Task: estimate the ML-DFT (r2SCAN) result for V2Pd3 (Fdd2).
Answer: R at λ = 633 nm 59.9 %